{"compound": "Bi2O2BrCl", "space_group": "P-1", "method": "ML-HSE06", "optical permittivity ε_opt": 5.1}